Formula & Symmetry & Case & Theory & Remark & Ionization potential [eV] \\
\hline
K$_{2}$Nb$_{4}$Te$_{2}$O$_{17}$(0001) & P$\bar{3}$m1 & - & ML-r²SCAN & - & 6.19 \\
selenium(VI) oxide(01$\bar{1}$8) & R$\bar{3}$ & - & ML-r2SCAN+rVV10 & - & 9.22 \\
CaAsPO$_{6}$(11$\bar{2}$0) & P$\bar{6}$c2 & - & ML-r²SCAN & - & 7.66 \\
NaTlO(2 0 $\bar{1}$) & C2/m & - & ML-r²SCAN & - & 4.04 \\
Ca$_{4}$Sm$_{2}$SnTe$_{5}$S$_{3}$(0 0 1) & P2 & - & ML-r²SCAN & 4f levels left out & 4.85 \\
Y$_{2}$W$_{2}$O$_{7}$(1 0 0) & I4$_{1}$/a & - & ML-r2SCAN+U & - & 3.66 \\
Rb2MgZn2Ni2F10 & C2/c & (110) surface & ML-r²SCAN & - & 4.51 \\
Ac6AlAsO13 & P2 & (010) surface & ML-r²SCAN & - & 4.48 \\
Rb$_{2}$HTaSe$_{4}$(1 1 2) & P4/mmm & - & ML-r²SCAN & - & 4.88 \\
BaPb$_{2}$Hf$_{2}$S$_{7}$(1 0 0) & Cmc2$_{1}$ & - & ML-r2SCAN+rVV10 & - & 5.34 \\
Ba$_{2}$OSe(0 1 0) & Pmn2$_{1}$ & - & ML-r²SCAN & - & 3.64 \\
ferric antimonate(0 1 0) & Cmmm & - & ML-r2SCAN+U & - & 7.90 \\
CaZrSi$_{3}$O$_{9}$(0001) & R$\bar{3}$ & - & ML-r²SCAN & - & 4.71 \\
CsSiBi & P213 & (110) surface & ML-r²SCAN & - & 3.09 \\
Bi$_{4}$Sc$_{2}$O$_{9}$(1 1 1) & P2$_{1}$/c & - & ML-r²SCAN & - & 5.06 \\
CNSeOF5 & P-1 & (001) surface & ML-r2SCAN+rVV10 & - & 8.58 \\
MgAl$_{2}$Te$_{4}$(1 1 0) & Pnma & - & ML-r2SCAN+rVV10 & - & 5.51 \\
aluminium antimonide(11$\bar{2}$0) & P6$_{3}$mc & - & ML-r²SCAN & - & 5.12 \\
Cs$_{2}$ReO$_{3}$(CrO$_{3}$) & Pnma & (0 0 1) face & ML-r²SCAN & - & 3.24 \\
GeTaS$_{3}$Br(1 0 0) & P2$_{1}$/c & - & ML-r2SCAN+rVV10 & - & 6.03 \\
Sc$_{4}$Ga$_{4}$O$_{11}$(1 1 0) & P1 & - & ML-r²SCAN & - & 5.20 \\
CaUZnPb$_{2}$O$_{8}$($\bar{1}$ 1 4) & P$\bar{1}$ & - & ML-r²SCAN & - & 5.93 \\
Ba5Bi4Te4S7 & Imm2 & (010) surface & ML-r²SCAN & - & 5.11 \\
CsSnSeS$_{2}$(2 0 1) & P$\bar{1}$ & - & ML-r2SCAN+rVV10 & - & 4.99 \\